Values estimated by a neural network (not calculations)

We ran ML-r²SCAN on CuHgKO$_{3}$STi (Ama2, no. 40) and found that its bulk modulus is 44.7 GPa. We ran ML-r2SCAN+U on La$_{2}$MgMnO$_{8}$Sr$_{2}$ (Cm, no. 8) and found that its bulk modulus is 139 GPa. We ran ML-r²SCAN on Cu$_{12}$Nb$_{3}$Ni$_{4}$Rh$_{4}$ (R$\bar{3}$m, no. 166) and found that its bulk modulus is 201 GPa. When O$_{2}$Pb$_{3}$Zn$_{7}$ (P$\bar{6}$2c, no. 190) is calculated with ML-r²SCAN, the bulk modulus is 61 GPa.